Estimates, from a fitted model

compound | ML-estimated band gap E_g [electron volts]
Nb$_{0.5}$Pb$_{0.5}$Se$_2$ | 1.0
Sn0.8Si0.2Se | 1.1
BaCdBe$_{0.2}$Zn$_{0.8}$MoO$_6$ | 3.0
La$_3$SbS$_7$ (P$\bar{1}$, no. 2) | 2.2
Sn$_{0.9}$Bi$_{0.1}$S$_2$ | 1.8
MnZn(SiN$_2$)$_2$ | 3.8
GeP$_2$Se$_6$ | 1.9
CsMgCO$_3$F (P$\bar{6}$m2, no. 187) | 7.2
Sr$_3$Y$_2$(PS$_4$)$_4$ (Pbcn, no. 60) | 3.2
ordered CuTe$_{0.5}$S$_{1.5}$ | 1.3
BaLa2PtS5 | 1.7
Rb$_2$SnBr$_{5.7}$I$_{0.3}$ | 2.5
Sm2BaO4 | 4.7
Ga$_{0.31}$In$_{0.69}$N | 1.4
TaIrGe0.6Si0.4 | 1.4
CaFeO2I | 2.2